A fitted model's guesses for materials that may not exist (not first-principles results).

## Zn6Ni2Mg in I4mm, #107
ML-r²SCAN results
smallest principal Drude plasma energy ħω_p: 5.78 eV

## NiNb2B2 in P4/mbm, #127, (201)-oriented surface
ML-r²SCAN results
mean tensile surface stress (τ11 + τ22)/2: 3.27 N/m

## CNb3S6 in P6_3/mcm, #193, V_Nb× defect, under niobium-rich conditions
ML-r²SCAN results
ΔM_tot: 0.00 μB

## AlSiPd2Se4 in P2/m
ML-r2SCAN+rVV10 results
−ε′/ε″ (633 nm): 0.01

## V2SnCS2 in P-3m1, #164
ML-r²SCAN results
crystal binding energy relative to isolated atoms: 4.99 eV per atom

## TiNiTeO6 in Cc, #9
ML-r2SCAN+U and HSE06 results
highest transverse thin-film piezoelectric coefficient e31,f: 0.59 C/m²

## Al6Lu2Ba in P6/mmm, #191
ML-r²SCAN results
λ × ρ0: 16.1 ×10⁻¹⁶ Ω m²

## TaSbO5 in C2/c, #15
ML-r²SCAN results
hole-polaron mass m_pol: 4.5 mₑ

## Pd4FeY3 in Pmmm, #47
ML-r²SCAN results
B: 105 GPa

## BiK3P2S8 in P2_12_12_1, #19
ML-r2SCAN+rVV10 and r2SCAN results
infrared intensity sum: 4653 km/mol

## potassium hexachloromolybdate(III) in P2_1/c, #14
ML-r2SCAN+U+rVV10 results
C66: 12.4 GPa

## AuAgLa4N2 in Amm2, #38
ML-r²SCAN results
ratio of bulk modulus to shear modulus: 2.81

## Mn2AuIn in F-43m
ML-r²SCAN results
spin polarisation of the current: 30 %

## BiIO4 in P21/m
ML-r2SCAN+SOC results
valence-band linear Rashba/Dresselhaus spin-splitting coefficient: 0.0000 eV Å

## Co5Y12Si in Immm, #71
ML-r²SCAN results
net magnetic moment μ: 0.002 Bohr magnetons per atom

## ReGa4Sc4ZrMg2Y4 in I4/mmm, #139
ML-r²SCAN results
opaque-surface solar absorptance α_sol: 44.6 %